* CaCu2S4Sn (I-42m): ML-DFT (r2SCAN) hole Fröhlich parameter α_h 0.77
* Bi2In4S9 (P-3c1): ML-DFT (r2SCAN) hole Fröhlich parameter α_h 1.49
* H3C9NF9 (P-1): ML-DFT (r2SCAN) hole Fröhlich parameter α_h 5.4
* AgHfInS4 (Imma): ML-DFT (r2SCAN) hole Fröhlich parameter α_h 1.40
* O8PdSb2Sr (C2/m): ML-DFT (r2SCAN) hole Fröhlich parameter α_h 4.5
* F7Tl3Zn2 (I4/mmm): ML-DFT (r2SCAN) hole Fröhlich parameter α_h 7.0
* PS4Sr (P-1): ML-r2SCAN+rVV10 and r2SCAN hole Fröhlich parameter α_h 2.77
* Al2HgSe4 (I-4): ML-r2SCAN+rVV10 and r2SCAN hole Fröhlich parameter α_h 1.63
* BiGaOS2 (Pca21): ML-DFT (r2SCAN) hole Fröhlich parameter α_h 2.15
* KPrSiTe4 (P21): ML-r2SCAN+rVV10 and r2SCAN hole Fröhlich parameter α_h 1.44
* BLaOSe2 (Pca21): ML-DFT (r2SCAN) hole Fröhlich parameter α_h 2.05
* GdH3In4S11Te2 (Cmmm): ML-DFT (r2SCAN) hole Fröhlich parameter α_h 2.18
* GdO9V3 (Pm): ML-DFT (r2SCAN) hole Fröhlich parameter α_h 6.1
* F2Mo3O9Rb2Sr3 (P63/mmc): ML-r2SCAN+rVV10 and r2SCAN hole Fröhlich parameter α_h 4.6
* AlCsF6Mg (P312): ML-DFT (r2SCAN) hole Fröhlich parameter α_h 23.8
* Ca3Ga2Pt3O12 (Ia-3d): ML-DFT (r2SCAN) hole Fröhlich parameter α_h 3.09